Surrogate-model predictions for known or invented materials (not simulated directly).

ML-DFT (r2SCAN) run on LaPt3Mn2 in P6/mmm, (30-31) surface finished: work function = 3.74 eV
ML-DFT (r2SCAN) run on Ca2CuGe2 in No. 12, (31-1) face finished: work function = 3.42 eV
ML-DFT (r2SCAN) run on MgTi3Rh4 in No. 166, (10-11) face finished: work function = 3.83 eV
ML-DFT (r2SCAN) run on MgPd5Te4 in No. 5, (041) face finished: work function = 4.80 eV
ML-DFT (r2SCAN) run on Y3Cu in No. 62, (031) face finished: work function = 3.26 eV
ML-RPBE run on Sr21Zn30In4Au3 in No. 162, (2-1-12) face finished: work function = 2.76 eV
ML-r2SCAN+rVV10 run on Sc5Al2Sb in No. 63, (011) face finished: work function = 3.46 eV
ML-r2SCAN+rVV10 run on Ti2Sn in Pnma, (013) surface finished: work function = 4.24 eV